# ML estimates

ML-r2SCAN+D4 run on Ga4PoTe3Br4 [P21/c], (100) surface finished: ionization energy = 6.29 eV
ML-r2SCAN with hybrid band edges run on silicon with a Ti0.8Y0.2O1.9 overlayer (remark: a learned potential made the glass; this method failed a lab check) finished: electron barrier = 0.26 eV
ML-r2SCAN+U run on Ru2GeO4 [P63mc] finished: bulk modulus = 178 GPa
ML-r2SCAN+rVV10 run on K2Cu3Te2Cl [R-3m] finished: bulk modulus = 28.0 GPa
ML-r2SCAN run on Co3Ga2 [R-3m], single Ga ↔ Co site swap, charge: 0 finished: energy to exchange two nearby atoms = 0.86 eV
ML-r2SCAN run on YAuZn11 [C2/m] finished: bulk modulus = 100 GPa
ML-r2SCAN+rVV10 run on bilayer of MnPS4 (remark: this method failed a lab check) finished: work of separation = 0.256 J/m²
ML-r2SCAN with hybrid band edges run on Ge7Sn with a Hf0.9Si0.1O1.45N0.36 overlayer (remark: a learned potential made the glass; this method failed a lab check) finished: electron barrier = 2.74 eV
ML-r2SCAN run on AlH3SiCO3 [R-3], (0001) surface finished: surface energy = 0.10 J/m2
ML-r2SCAN run on Pb5(PO4)3I [P63/m] finished: hole mass = 1.25 m_e
ML-HSE06 run on Y3GaB12O24 [P21/m] finished: electronic permittivity = 2.97
ML-r2SCAN+rVV10 run on SnV4O12 [C2], (100) surface finished: surface energy = 0.66 J/m2
ML-r2SCAN run on Sr2ZnTl2Sn [Cm] finished: bulk modulus = 37.3 GPa
an ML model of a learned potential run on amorphous Ga0.12Si0.14As0.31Te0.43 finished: density = 4.77 g/cm³
ML-HSE06 + spin-orbit coupling run on In0.75Al0.125Ga0.125P/AlGaAs (Al content 62.5%) interface, coherently strained to (001)-oriented In0.5625Al0.4375P (remark: this method failed a lab check) finished: hole barrier from the first layer into the second = -0.17 eV
ML-r2SCAN with HSE06 band edges run on Ge(SO3)2 [Pa-3], interstitial oxygen (remark: further charges may be stable) finished: transition level above valence band (+1/0) = 1.58 eV